| Compound | Theory | Remark | Work of separation [J/m²] |
|---|---|---|---|
| Sn-terminated titanium tin carbide (0001) with a gold(111) overlayer | ML-r2SCAN+rVV10 | this method failed a lab check | 1.92 |
| Na(110) on IrO2(100) (rutile structure) | ML-r2SCAN+rVV10 | this method failed a lab check | 2.58 |
| Rh(111) on V-ended SrVO3(001) (cubic perovskite structure) | ML-r2SCAN+rVV10 | this method failed a lab check | 1.93 |
| Li(110) on LaAlO3(10−10) (rhombohedral perovskite structure) | ML-r2SCAN+rVV10 | this method failed a lab check | 1.20 |
| α-silicon nitride-structured silicon nitride (0001) with a cadmium(0001) overlayer | ML-r2SCAN+rVV10 | this method failed a lab check | 0.87 |
| diamond-structured carbon(111) with an iron(110) overlayer | ML-r2SCAN+rVV10 | this method failed a lab check | 2.51 |
| anatase-structured titanium dioxide (101) with a scandium trialuminide (111) overlayer | ML-r2SCAN+rVV10 | this method failed a lab check | 1.18 |
| α-cristobalite-structured silica(101) with an aluminum(001) overlayer | ML-r2SCAN+rVV10 | this method failed a lab check | 0.19 |